Machine-learning estimates for known or invented materials:

SrIrF6 (space group P-31c), (10-10) surface, from the bulk band edges
functional: ML-DFT-r2SCAN
ionization energy: 6.64 eV

crystalline Be/a-ZrO2, interfacial oxygen 7 nm⁻²
functional: ML-DFT-r2SCAN
remark: a learned potential made the glass
work of separation with slabs frozen at the interface geometry: 3.25 J/m²

MgS0.0625Se0.9375/In0.625Al0.3125Ga0.0625As0.8125Sb0.1875 on AlAs0.5Sb0.5(001)
functional: ML-HSE06 + spin-orbit coupling
remark: this method failed a lab check
conduction band lineup (In0.625Al0.3125Ga0.0625As0.8125Sb0.1875 measured from MgS0.0625Se0.9375): -0.72 eV

ZnS1−xTex (x = 0.4375)–Si1−xGex (x = 0.15625) heterointerface on Al0.4375Ga0.5625As(110)
functional: ML-HSE06 + spin-orbit coupling
remark: this method failed a lab check
valence band lineup (ZnS0.5625Te0.4375 measured from Si0.84375Ge0.15625): -0.63 eV

AgCo2S3 (space group P-3m1)
functional: ML-DFT-r2SCAN
free-carrier plasma frequency: 1.07 eV

Pb3P4 (space group Fdd2), at 300 K
functional: ML-r2SCAN+rVV10
κL (isotopically pure): 1.79 W/m-K

ordered CuIn0.5Ga0.5S2 (space group P-3m1)
functional: ML-DFT-r2SCAN
modulus of rigidity: 28.0 GPa

Cs2WO2F4 (space group C2/c)
functional: ML-DFT-r2SCAN
estimated bandgap: 4.68 eV